Surrogate-model predictions

At the ML-r2SCAN+rVV10 level, PbZrO3 (011) (Pbam) grown on MnF2 (101) (P42/mnm) shows a work of separation of 0.9 J/m². At the ML-r2SCAN+rVV10 level, InGaP2 (100) (P-4m2) [zincblende (110)] grown on GaP (100) (F-43m) shows a work of separation of 1 J/m². According to ML-r2SCAN+rVV10, BaAg5 (10-10) (P6/mmm) grown on RuAl (100) (Pm-3m) has a work of separation of 2.9 J/m². At the ML-r2SCAN+rVV10 level, Ca2Si (100) (Pnma) grown on SrCaSn (001) (Pnma) shows a work of separation of 1 J/m². At the ML-r2SCAN+rVV10 level, Fm-3m Pb(111) on Im-3m K(110) shows a work of separation of 0.6 J/m². According to ML-r2SCAN+rVV10, LiZnN (110) (F-43m) grown on SnSe2 (0001) (P-3m1) has a work of separation of 0.6 J/m². According to ML-r2SCAN+rVV10, NbSb2 (20-1) (C2/m) grown on VRh3 (110) (Pm-3m) has a work of separation of 3.3 J/m². At the ML-r2SCAN+rVV10 level, Al (100) (Fm-3m) grown on NiAl (111) (Pm-3m) shows a work of separation of 3.5 J/m². According to ML-r2SCAN+rVV10, CrB4 (100) (Pnnm) grown on PbF2 (111) (Fm-3m) (remark: this method failed a lab check: work of separation) has a work of separation of 1.7 J/m². At the ML-r2SCAN+rVV10 level, La2O2S (0001) (P-3m1) grown on MgO (100) (Fm-3m) shows a work of separation of 0.6 J/m². According to ML-r2SCAN+rVV10, LaTe (100) (Fm-3m) grown on Sc3InN (100) (Pm-3m) has a work of separation of 1.7 J/m². According to ML-r2SCAN+rVV10, Pt (111) (Fm-3m) grown on YRh2 (110) (Fd-3m) has a work of separation of 4.2 J/m².